README: all listed values are machine-learned estimates of what the stated method would give and should not be cited as calculations or measurements. Some random noise has been added.

If you need the pair dissociation energy (energy needed to split the neutral pair into isolated neutral defects) for the 1NN complex of the Ni_i defect with substitutional Bi on the O site in α-Al2O3, estimated HSE06 gives 5.1 eV.
The estimated HSE06 pair binding strength (energy by which the neutral pair lies below its separate neutral constituents) for a pair of adjacent defects in rutile GeO2 comprising interstitial Ni and the Pd interstitial is 1.4 eV.
Entry for the 1NN complex of a single B interstitial with a single Li atom replacing Sc in Sc2O3: estimated HSE06 association energy (energy released on pairing, with all species neutral) = 7.0 eV.
According to estimated HSE06, the pair binding energy for Cr at an interstitial site and substitutional Te on the F site side by side in fluorite CaF2 (remark: all defects neutral) equals about 5.2 eV.
The value we adopt for the estimated HSE06 binding energy of an interstitial Mo atom and the Bi-on-Mo substitution side by side in bulk 2H-MoS2 (remark: all defects neutral) is about 1.71 eV.
Estimated HSE06 pair stabilization energy (energy saved by combining two neutral defects into a neutral complex) for an interstitial Cr atom and the Mg-on-Hf substitution in adjacent positions in the HfZrO4 (Pc) lattice: 6.1 eV.
The value we adopt for the estimated HSE06 association energy (energy released on pairing, with all species neutral) of P substituting for Hf and Cd substituting for Hf on neighbouring sites in polar orthorhombic HfO2 is 5.3 eV.
Here the defect-defect binding energy for the Nb_i defect as a nearest neighbour of an extra Ru atom between lattice sites in C (remark: all defects neutral) is given by estimated HSE06 as 4.7 eV.
Q: What is the estimated HSE06 pair dissociation energy (energy needed to split the neutral pair into isolated neutral defects) for Mo substituting for Be as a nearest neighbour of one Pd atom in an interstitial position in BeO? A: about 1.7 eV.
The entry for one Mo atom in place of a host N atom next to interstitial Cl in orthorhombic Si2N2O records the estimated HSE06 neutral-pair binding energy as 2.5 eV.
Question: For the nearest-neighbour configuration of interstitial Zr and Se at a site normally held by O in ZrO2, what is the defect-pair binding energy (all species neutral, positive for attraction) in estimated HSE06? Answer: 0.3 eV.
Within estimated HSE06, the neutral-pair binding energy (positive when the pair is more stable than its separate neutral parts) for one Nb atom in an interstitial position paired with Ru substituting for In at nearest-neighbour distance in bixbyite In2O3 comes to 2.83 eV.
Checked the estimated HSE06 binding energy (energy released when two neutral defects form a neutral pair) for Al occupying one Ga site with the Cr_i defect as its nearest neighbour in β-Ga2O3 and got 0.9 eV.
The table lists the estimated HSE06 binding energy (separated minus paired, all defects neutral) for the nearest-neighbour configuration of O occupying one P site and vanadium on the In sublattice in InP as about 0.5 eV.
System: the Hf_Cu substitutional defect with the Si-on-O substitution as its nearest neighbour in Cu2O; functional: estimated HSE06; pair binding energy (energy of the isolated neutral defects minus that of the neutral pair): 0.85 eV.
Based on estimated HSE06, the neutral complex binding energy for Cu2O with Bi substituting for O sitting right next to a single Fe interstitial is estimated at 1.5 eV.
